Estimated by a model fitted to DFT

Within surrogate HSE06, a Ta_{Hf}-W_{Hf} pair in monoclinic hafnium oxide (remark: shallow levels aren't counted) is found to have a charge-state transition level (3+/2+) under the CBM of 3.06 eV.

Within ML-estimated HSE06, Be on B's site next to interstitial Cl in BN [F-43m] is found to have an Eb for (Be_{B}-Cl_{i})⁻ from Be_{B}⁻ + Cl_{i}⁰ (isolated defects minus complex) of 0.7 eV.

Mo on In's site next to W on In's site in bixbyite In2O3 [Ia-3] was studied in ML-predicted HSE06 (remark: shallow levels aren't counted), where its charge-state transition level (6+/5+) referenced to the VBM equals 0.87 eV.

Within ML-HSE06, a C_{Mg}-P_{Mg} pair in magnesium oxide is found to have an Eb for Fermi energy at the valence band edge (isolated defects minus complex) of -0.3 eV.